Estimates, from a fitted model

Table. ML-estimated fundamental band gap [eV].
CsCd4In5Se11.52S0.48 | 1.79
Ni0.95P2Pt0.05 | 0.52
ZnAl1.7Ga0.3O4 | 6.11
Rb2P2S6 | 2.88
CdCu1.92Ag0.08GeTe4 | 0.79
P63mc InN0.97Sb0.03 | 0.76
BaTiGe0.75Ce0.25O5 | 3.34
Y0.995La0.005PO4 | 8.57
SiWS4 | 1.65
Al0.85In0.15P0.5Sb0.5 | 1.60
I-42m SrIr4In2Ge0.12Si3.88 | 0.32
KNaO | 3.37
La0.47Bi1.53S3 | 0.92
TlLiSe1.8S0.2 | 1.33
Eu2CN1.4Cl2O0.6 | 2.55
TbNd0.7Gd0.3S3 | 2.07
Mn0.95Co0.05S | 2.73
AgGe2MgNa3Se6 | 2.22
F-43m Ga3As2.38P0.62 | 1.67
Ia-3 Be3As2 | 1.35
Lu0.1Yb0.9VO4 | 3.77
Zr0.2S0.8C0.87 | 2.65
Re3Se7Cl6.86Br0.14 | 1.30
Sb2GeS4 | 1.60